Estimated by a model fitted to DFT

β-Ga2O3, Zr-on-Ga substitution in the first coordination shell of the Ba_Ga substitutional defect / estimated HSE06 / charge-conserving binding energy for Ba_Ga(+1) + Zr_Ga(+1) → Ba_Ga–Zr_Ga(+2) -0.04 eV
Cu2O in Pn-3m, nitrogen at an oxygen site beside a boron atom occupying a copper site / ML-predicted HSE06 / Fermi-level-dependent binding energy at the conduction band's bottom 0.46 eV
wurtzite BeO in P63mc, As-on-O substitution paired with the Mg-on-Be substitution at nearest-neighbour distance / estimated HSE06 / stabilization energy of the pair in As_O(+3) + Mg_Be(0) → As_O–Mg_Be(+3) 1.02 eV
α-GaN, Ge_Ga-Li_i complex / ML-HSE06 / binding energy evaluated at mid-gap -0.48 eV